Rough figures, taken from calculations and perturbed at random.

The approximate r2SCAN+rVV10 with HSE06 band edges value of the conduction band offset (InS relative to CaF₂) for an InS(100)/CaF₂(110) heterostructure is -5.46 eV.
Entry for a rhombohedral LaAlO₃(11-20)/Y₂O₃(110) heterostructure: approximate r2SCAN+rVV10 with HSE06 band edges conduction band offset (LaAlO₃ relative to Y₂O₃) = about -0.2 eV.
Our approximate r2SCAN+rVV10 with HSE06 band edges estimate of the conduction band offset (CdSe relative to Lu₂O₃) for a cubic CdSe(110)/Lu₂O₃(110) heterostructure is about -3.1 eV.
The conduction band offset (SrBi₂O₄ relative to Si₂CN₄) for a SrBi₂O₄(100)/Si₂CN₄(100) heterostructure, according to approximate r2SCAN+rVV10 with HSE06 band edges, is about -2.4 eV.
Here the conduction band offset (CdZnTe₂ relative to ZrO₂) for a CdZnTe₂(112) [zincblende (110)]/cubic ZrO₂(110) heterostructure is given by approximate r2SCAN+rVV10 with HSE06 band edges as -0.91 eV.
What does approximate r2SCAN+rVV10 with HSE06 band edges give for the conduction band offset (CdF₂ relative to CuBSe₂) of a CdF₂(110)/CuBSe₂(101) heterostructure? -1.4 eV.
At the approximate r2SCAN+rVV10 with HSE06 band edges level, the conduction band offset (ZnO relative to CeO₂) for a ZnO(0001)A/CeO₂(111) heterostructure is -0.2 eV.
What does approximate r2SCAN+rVV10 with HSE06 band edges give for the conduction band offset (HfO₂ relative to KHoS₂) of a ferroelectric orthorhombic HfO₂(110)/KHoS₂(10-14) heterostructure (remark: 4f levels left out)? about 0.69 eV.
Estimated conduction band offset (MgBe₂N₂ relative to B₆P) for a MgBe₂N₂(0001)/B₆P(0001) heterostructure (approximate r2SCAN+rVV10 with HSE06 band edges): about -1.9 eV.
We report the approximate r2SCAN+rVV10 with HSE06 band edges conduction band offset (Na₂PtO₂ relative to InGaAs₂) for Immm Na2PtO2(011) on P-4m2 InGaAs2(100) [zincblende (110)] as about 3.00 eV.
We consider a La₂Hf₂O₇(110)/CaPtO₃(110) heterostructure, for which the approximate r2SCAN+rVV10 with HSE06 band edges conduction band offset (La₂Hf₂O₇ relative to CaPtO₃) is 2.3 eV.
For a WS₂(0001)/orthorhombic BaTiO₃(100) heterostructure, the conduction band offset (WS₂ relative to BaTiO₃) expected from approximate r2SCAN+rVV10 with HSE06 band edges is about -1.17 eV.
In approximate r2SCAN+rVV10 with HSE06 band edges, the conduction band offset (MgO relative to YNiSb) associated with Fm-3m MgO(100) on F-43m YNiSb(100) is 2.41 eV.
At the approximate r2SCAN+rVV10 with HSE06 band edges level, the conduction band offset (FeS₂ relative to SrBi₂Ta₂O₉) for a FeS₂(100)/SrBi₂Ta₂O₉(100) heterostructure is about 0.17 eV.
The approximate r2SCAN+rVV10 with HSE06 band edges prediction for the conduction band offset (Pb₂ZrTiO₆ relative to Li₃TaO₄) of a Pb₂ZrTiO₆(110) [perovskite (100)]/Li₃TaO₄(001) heterostructure is -1.9 eV.
Note that the approximate r2SCAN+rVV10 with HSE06 band edges conduction band offset (Ca₂Ge relative to Ba₃SiO₅) for a Ca₂Ge(011)/Ba₃SiO₅(112) heterostructure is about 0.02 eV.
With approximate r2SCAN+rVV10 with HSE06 band edges, the conduction band offset (AlGaAs₂ relative to CaF₂) for P-4m2 AlGaAs2(100) [zincblende (110)] on Fm-3m CaF2(110) is -0.99 eV.
The table lists the approximate r2SCAN+rVV10 with HSE06 band edges conduction band offset (Ba₅Nb₄O₁₅ relative to MgPdF₆) for a Ba₅Nb₄O₁₅(0001)/MgPdF₆(0001) heterostructure as about 1.53 eV.
